Surrogate-model predictions

* monoclinic hafnium(IV) oxide, vacancy–Cu complex (V_O–Cuᵢ): ML-estimated DFT-HSE06 (remark: shallow levels aren't counted) transition level below conduction band (0/-1) 0.76 eV